Predictions of a model fitted to DFT for materials that may not exist (not simulated directly).

Li14Mg2Tl4Pb3O19 (Cm) / ML-r²SCAN / average electron effective mass 0.91 m0
Ba₃CeTh₂P₆ (C2/m) / ML-r2SCAN+rVV10 / average electron effective mass 6.3 m0
Ca₄CdGa₂NiO₁₂ (P-1) / ML-r2SCAN+U / average electron effective mass 2.46 m0
Na₂Ga(OH)₄Br (P2₁2₁2₁) / ML-r²SCAN / average electron effective mass 0.44 m0
YAl₃(BO₃)₄ (yttrium aluminium borate) (R32) / ML-r2SCAN+rVV10 / average electron effective mass 3.3 m0
CsNaSnF6 (Pbcn) / ML-r²SCAN / average electron effective mass 0.69 m0
Hf₃H₁₀S₂O₅ (Pna2₁) / ML-r2SCAN+rVV10 / average electron effective mass 2.72 m0
Cs₄PS₆ (P2₁/c) / ML-r2SCAN+rVV10 / average electron effective mass 3.5 m0
LaBiGa₂O₆ (Pbcn) / ML-r²SCAN / average electron effective mass 0.91 m0
RbNaSrCl₄ (P2₁/m) / ML-r2SCAN+rVV10 / average electron effective mass 0.47 m0
Li₆OsO₆ (R-3) / ML-r²SCAN / average electron effective mass 5.7 m0
Rb₃LaNb₃PSe₂S₈ (P-1) / ML-r2SCAN+rVV10 / average electron effective mass 3.5 m0
BiTi₆S₁₃Cl (R3) / ML-r²SCAN / average electron effective mass 1.60 m0
MgCr₂O₇ (magnesium bichromate) (P4₂/nmc) / ML-r²SCAN / average electron effective mass 6.0 m0
Li4S5O17 (P-1) / ML-r²SCAN / average electron effective mass 0.72 m0
C24H28N4O14 (P1) / ML-r2SCAN+rVV10 / average electron effective mass 8.3 m0
BeAlCrO₄ (Fd-3) / ML-r²SCAN / average electron effective mass 3.3 m0
Rb₃La(PO₄)₂ (Cmc2₁) / ML-r2SCAN+U / average electron effective mass 3.9 m0
Cs₂NaTaS₄ (Fddd) / ML-r2SCAN+rVV10 / average electron effective mass 1.74 m0
La₂TeS₃O₃ (P2₁) / ML-r²SCAN / average electron effective mass 1.06 m0
CaLaH₈C₇O₈ (P-1) / ML-r2SCAN+rVV10 / average electron effective mass 8.9 m0
Ga₆SnTe₁₀ (C2) / ML-r2SCAN+rVV10 / average electron effective mass 0.51 m0
Ag₂CdZn₃Ga₂S₈ (P4/mmm) / ML-r²SCAN / average electron effective mass 0.217 m0
Ga₃Nb₁₂SbO₃₆ (Cm) / ML-r²SCAN / average electron effective mass 2.48 m0